Sr₃Al₃Ge₂SbO₁₄ (P321) by ML-r2SCAN -> maximum longitudinal piezoelectric voltage coefficient 49 mV m/N
HfZrTeRu2Se10 (Pmn21) by ML-r²SCAN+rVV10 and r²SCAN -> maximum longitudinal piezoelectric voltage coefficient 30 mV m/N
La₄Si₃O₁₂ (P1) by ML-r²SCAN and HSE06 -> maximum longitudinal piezoelectric voltage coefficient 29 mV m/N
Li₂Al₃O₄F₃ (P2₁2₁2₁) by ML-r2SCAN -> maximum longitudinal piezoelectric voltage coefficient 8 mV m/N
Na₄MgAl₂SnO₈ (C2) by ML-r²SCAN and HSE06 -> maximum longitudinal piezoelectric voltage coefficient 56 mV m/N
NaAlSiO₄ (I4̄3m) by ML-r2SCAN -> maximum longitudinal piezoelectric voltage coefficient 64 mV m/N
BaSi₄N₆ (P3m1) by ML-r2SCAN -> maximum longitudinal piezoelectric voltage coefficient 7 mV m/N
ordered AlAs₀.₂₅P₀.₇₅ (Amm2) by ML-r²SCAN+rVV10 and r²SCAN -> maximum longitudinal piezoelectric voltage coefficient 3 mV m/N